Formula; Space group; Theory; Intraband plasma frequency [eV]
monoclinic HfNb3Mn8; Cm, #8; ML-r2SCAN meta-GGA; 1.55